Output of a DFT surrogate for known or invented materials:

[ML-r²SCAN+rVV10 with HSE06 band edges] C12H10MgO5S (space group C2/c), N on O's site (remark: further charges may be stable): transition level ε(0/1-) measured from the VBM = 1.86 eV
[ML-HSE] Sr7GeN6 (space group Pbcn), B on N's site (remark: further charges may be stable): transition level ε(0/1-) measured from the VBM = 1.71 eV
[ML-HSE] Mg₂B₂₄C (space group P4̄n2), interstitial H atom (remark: further charges may be stable): transition level ε(0/1-) measured from the VBM = 2.69 eV
[ML-r²SCAN with HSE06 band edges] Mg₂Ge (space group Fm3̄m), Ge-site Ga (remark: further charges may be stable): transition level ε(0/1-) measured from the VBM = 0.02 eV
[ML-HSE] SrSb2O6 (space group P-31m), Si on Sb's site (remark: further charges may be stable): transition level ε(0/1-) measured from the VBM = 1.67 eV
[ML-HSE] MnMgLi₁₂S₈ (space group Pm), Mn-on-S antisite (remark: further charges may be stable): transition level ε(0/1-) measured from the VBM = 3.16 eV
[ML-HSE] ZnAg₂SiS₄ (space group Pmn2₁), Zn-site Li (remark: further charges may be stable): transition level ε(0/1-) measured from the VBM = 0.12 eV
[ML-DD-RSH-CAM] AgBe2GaS4 (space group I-42m), N on S's site (remark: further charges may be stable): transition level ε(0/1-) measured from the VBM = 0.80 eV
[ML-r²SCAN with HSE06 band edges] Cr₂Ag₂SbS₆ (space group C2/m), Sb vacancy (remark: further charges may be stable): transition level ε(0/1-) measured from the VBM = 0.51 eV
[ML-r²SCAN with HSE06 band edges] Ca3Al3NbSi2O14 (space group P321), Ti on Nb's site (remark: further charges may be stable): transition level ε(0/1-) measured from the VBM = 1.60 eV
[ML-r²SCAN with HSE06 band edges] PtMgSr₃Se₆ (space group R3̄c), Sr-site Li (remark: further charges may be stable): transition level ε(0/1-) measured from the VBM = 0.28 eV
[ML-HSE] Mg₃TeO₆ (space group R3̄), O-site N (remark: further charges may be stable): transition level ε(0/1-) measured from the VBM = 2.66 eV
[ML-DD-RSH-CAM] Be₂ZnS₃ (space group Fdd2), S vacancy (remark: further charges may be stable): transition level ε(0/1-) measured from the VBM = 3.95 eV
[ML-r²SCAN with HSE06 band edges] LiSbF6 (space group R-3), S on F's site (remark: further charges may be stable): transition level ε(0/1-) measured from the VBM = 6.01 eV
[ML-r²SCAN with HSE06 band edges] TiCaTeO₆ (space group P312), Ti-site Nb (remark: further charges may be stable): transition level ε(0/1-) measured from the VBM = 3.97 eV
[ML-r²SCAN+rVV10 with HSE06 band edges] ZnSiSe (space group Pmn2₁), Se-site N (remark: further charges may be stable): transition level ε(0/1-) measured from the VBM = 0.02 eV